| formula | symmetry | case | theory | remark | result |
|---|---|---|---|---|---|
| a-Se-As-Ge (41 at.% As and 15 at.% Ge, balance Se) | - | - | ML-HSE06 | a learned potential made the glass | predicted bandgap without tail states 2.00 eV |
| trigonal As8 I2 Mg1 O24 Sr4 | P-3 | - | ML-r²SCAN+rVV10 | - | mh* 2.58 mₑ |
| trigonal Fr3 In1 Sb2 Se4 Sn2 | P-3m1 | (10-10)-oriented surface | ML-r2SCAN | - | ionization potential (IP) 3.57 eV |
| Er2Bi3Te | P4/nmm | (102) surface | ML-r²SCAN+rVV10 | - | surface energy σ 0.68 J m-2 |